Estimated by a model fitted to DFT

ML-estimated DFT-r2SCAN gives interstitial vanadium diffusion in zircon-type HfSiO₄ (q = +5) a migration barrier of 1.25 eV.
estimated r2SCAN gives interstitial He, q = +2 in MgO in Fm-3m (rock-salt) a migration barrier of 1.17 eV.
surrogate r2SCAN predicts that the -1 state of N interstitial in ZrSiO4 (zircon-type) has a migration energy of 1.33 eV.
surrogate r2SCAN predicts that Br_i^+1 in SnO2 in P42/mnm (rutile) has a migration energy of 0.53 eV.
surrogate r2SCAN gives interstitial Cd in charge state 0 in HfZrO4 (ordered ferroelectric) a migration barrier of 1.32 eV.
ML-HSE06 predicts that Ca-site Si with an adjacent Ca vacancy, q = 0 in CaF2 in Fm-3m (fluorite-type) has an activation energy for migration of 1.94 eV.
ML-predicted r2SCAN predicts that interstitial Mo atoms [+2] in AlAs in F-43m (zinc-blende) has a migration barrier of 1.5 eV.
ML-estimated r2SCAN gives Cr in interstitial configuration carrying total charge +2 in WSe2 (bulk 2H) a kinetic barrier to long-range diffusion of 1.12 eV.
ML-HSE06 predicts that Ti(i) in charge state +2 in SiC in F-43m (3C) has a migration barrier of 2.62 eV.
ML-predicted r2SCAN gives migration of interstitial Mo in ZrO2 in P42/nmc (tetragonal, charge +3) an energy barrier for diffusion (excluding formation) of 2 eV.
ML-predicted r2SCAN predicts that Zr migration by the interstitial mechanism in GaP in F-43m (zinc-blende, charge 0) has a migration enthalpy of 1.7 eV.
surrogate HSE06 predicts that interstitial vanadium diffusion in CdTe (q = +1) has a migration barrier of 0.77 eV.
ML-predicted r2SCAN gives Cu_Ge + V_Ge complex carrying total charge +2 in Ge (diamond-cubic) a migration energy of 0.86 eV.
estimated HSE06 predicts that migration of interstitial selenium in SiGe in F-43m (ordered zinc-blende, charge 0) has an activation energy for migration of 1.36 eV.
estimated HSE06 gives Bi on interstitial sites in charge state -1 in InP in F-43m (zinc-blende) an energy barrier for diffusion (excluding formation) of 1.05 eV.